Approximate values: calculated results with some random noise added.

For Ge incorporated on the Ga sublattice at the InAs-on-GaSb(001) interface (1.33×10¹⁴ per cm²), approximate HSE06 gives the segregation energy (from the interior of GaSb) as 0.01 eV.
We report the approximate HSE06 segregation energy (from the interior of Si) for a substitutional S impurity (Ge or Si site) at the Ge-on-Si(110) interface (1.59×10¹⁴ per cm²) as -0.35 eV.
For N in place of Sb at the interface of InAs on GaSb(001) (1.33×10¹⁴ per cm²), approximate HSE06 gives the segregation energy (from the interior of GaSb) as -0.2 eV.
Going by approximate r²SCAN, the segregation energy (from the interior of Al0.25Ga0.75As) for S incorporated on the As sublattice at the Al₀.₂₅Ga₀.₇₅As-on-GaAs(001) interface (0.78×10¹⁴ per cm²) should be -0.05 eV.
In the approximate r²SCAN description of interstitial F at the In₀.₅Al₀.₅P/In₀.₅Ga₀.₅P(001) interface (1.55×10¹⁴ per cm²), the segregation energy (from the interior of In0.5Ga0.5P) is about -0.61 eV.
The entry for As in place of Ge or Si at the interface of Si0.75Ge0.25 on Si(110) (1.19×10¹⁴ per cm²) (remark: the alloy is an ordered stand-in) records the approximate r²SCAN segregation energy (from the interior of Si0.75Ge0.25) as -0.03 eV.
Q: What is the approximate r²SCAN segregation energy (from the interior of GaAs) for Ge substituting for Ga or In at the In₀.₅Ga₀.₅P/GaAs(001) interface (0.78×10¹⁴ per cm²)? A: 0.0 eV.
For the segregation energy (from the interior of Ge) of Cu as an interstitial at the interface of Ge on Si0.25Ge0.75(001) (0.79×10¹⁴ per cm²) (remark: another sort of site lies lower; the alloy is an ordered stand-in), approximate r²SCAN yields -0.16 eV.
For reference, the approximate r²SCAN segregation energy (from the interior of Al0.25Ga0.75As) for Ge substituting for Al or Ga at the Al₀.₂₅Ga₀.₇₅As/GaAs(001) interface (0.78×10¹⁴ per cm²) is 0.04 eV.
